Estimates, from a fitted model

Columns: ML-estimated Hill shear modulus [GPa]; ML-estimated enthalpy of formation [eV/atom]
CCr2S: 100, -0.45
Mg2Si0.44Zn0.022Sn0.528Bi0.01: 38, -0.24
TeSb: 18, -0.12
Sn0.05Co0.95F2: 36, -2.34
TaMn2SbO8 (space group P42/mnm): 90, -2.24
LiYb2GaP2: 41, -1.08
Pr2BaAl2O7: 100, -3.60
Ca2Zr2SnS7: 30, -1.77
Sn0.2Ge0.8O2 (space group P42/mnm): 130, -1.98
Ti2Zr1.2Sc1.8: 31, -0.07
Ba2Eu2P2O: 27, -1.85
NaLuS2O8: 29, -2.31
Zr3Si0.73Ge0.27C2: 120, -0.99
GaYbSn: 31, -0.58
Rb3CBr7: 4.7, -1.21
Ca3Al3P5: 39, -1.10
Zn0.74Fe0.18Mg0.08In1.592Al0.398O4 (space group Fd-3m): 66, -2.11
Hf3MgC: 80, -0.51
Na5DyI2Cl6: 10, -2.05
LaCo0.2Ni4.8: 60, -0.25
Gd2Zr2Te7 (space group Fd-3m): 25, -1.28
Li0.968Ca0.032Si2Ga0.968Fe0.032O6: 72, -2.84
CaNb3Zn2: 48, -0.10
Ba5O3: 8, -2.13
Ta3Pd: 90, -0.19
Nb2InN (space group P63/mmc): 80, -0.71
Ni3Te4 (space group C2/m): 29, -0.25
cesium magnesium bromide (CsMgBr3): 7.1, -2.00
FeCoPd: 64, -0.10
Er0.6La2.4N0.93O0.04Ti: 36, -0.77
Rb0.5K0.5Br: 7.1, -2.03
TlZnBr2Cl: 8, -1.14